BaPdPtGa2 in P4/nmm / ML-r²SCAN / Poisson ratio: 0.403
TaPt6Ag in P4/mmm / ML-r²SCAN / hydrostatic bulk modulus: 246 GPa
La₂Zr₂O₅Te₂ in I4/mmm / ML-r2SCAN+rVV10 shifted to the HSE06 gap / onset of direct absorption at 10 per μm: 3.21 eV
YCr₂Ga₁₂Ru₃ in P2₁/c / ML-r²SCAN / universal anisotropy index: 0.186
Sb₈CaMn₄Re₃O₂₄ in Pm3̄m / ML-r2SCAN+U / net magnetic moment: 0.001 μB/atom
Ag5PoBi4 in I41/a / ML-r2SCAN+rVV10 / plasmonic quality −ε1/ε2 at 633 nm: 0.53
Ti₄OsCI₂ in P3̄m1 / ML-r²SCAN / Young's modulus: 95 GPa
amorphous W65Ge28Ni7 oxide / ML-r2SCAN with HSE06's shift (remark: a learned potential made the glass; this method failed a lab check) / refractive index at 633 nm: 1.832
NaCuFeF₆ in P3̄1c / ML-r²SCAN / electron mass (in the ab plane): 29 m_e
film of CuScS₂(112̄0) on TlErS₂(0001) / ML-r2SCAN+rVV10 with HSE06 band edges (remark: 4f levels left out) / conduction offset (film less substrate): -0.67 eV
TiPO₄ in Pmn2₁ / ML-r2SCAN+U and HSE06 / largest shear thickness coupling k2: 2.0 %
Mg₃IrO in Pm3̄m / ML-r²SCAN / hydrostatic bulk modulus: 120 GPa
MnN₄O₁₂ in P1 / ML-r2SCAN+U / log moment slope with log volume: 0.03
Ti₆PdBi in Pm3̄ / ML-r²SCAN / interband ε2 (3 eV): 12.7
Mg₂Ru₅Y₄ in P4̄m2 / ML-r²SCAN / mean interband ε2 from 800 to 2500 nm: 39.5
Ti4BiPd in C2/m / ML-r²SCAN / elastic constant (C11): 178 GPa